Output of a DFT surrogate for materials that may not exist (not calculations).

When the (111) face of cubic Li3Zn [Fm-3m, #225] is calculated with ML-r2SCAN meta-GGA, the WF is 2.9 eV.

We ran ML-r2SCAN meta-GGA on paired Na-on-Ge and Ge-on-Na antisites in tetragonal NaSr2Ge2 [P4/mbm, #127] (charge: 0) and found that its energy required to interchange two atoms on nearby lattice sites is 1.3 eV.

We ran ML-DFT (PBEsol) on orthorhombic CeBeH5 [Imm2, #44] and found that its shear modulus is 52 GPa.

When the (11-20) face of trigonal MgCdS2 [P3m1, #156] is calculated with ML-RPBE, the nitrogen adsorption energy calculated with the RPBE functional is 2.1 eV.

We ran ML-r²SCAN+rVV10 on C0.77B0.23 glass (ρ = 2.356 g/cm³) (remark: a learned potential made the glass) and found that its formation energy per atom is 0.5 eV per atom.

We ran ML-r2SCAN meta-GGA on trigonal CsZn3O2 [P-3m1, #164] (remark: without LO-TO splitting) and found that its highest optical phonon frequency at Γ is 626 cm-1.

When tetragonal V2GaBPt2W7 [P4mm, #99] is calculated with ML-r2SCAN meta-GGA, the shear modulus is 129 GPa.